* TiHfNiBaO6 in P4mm: ML-PBE0 ion-clamped dielectric constant 4.6